Estimates, from a fitted model

Columns: ML-estimated band-gap energy [eV]; ML-estimated enthalpy of formation [eV per atom]; ML-estimated thermal conductivity [W/(m K)]
GaCuPO5: 3.3, -2.1, 3.78
AgPbS2.69SbSe0.31 (Pmn21): 1.5, -0.33, 0.315
BeI1.98Br0.02: 5.1, -0.69, 2.32
HO2: 3.2, -0.11, 3.01
Ga2BaO4: 5.0, -2.6, 3.67
Cu0.06Ag0.94RhSnS4: 1.1, -0.50, 1.50
RbNiI3: 1.5, -0.9, 0.67
Dy2HgS4: 1.9, -1.7, 1.65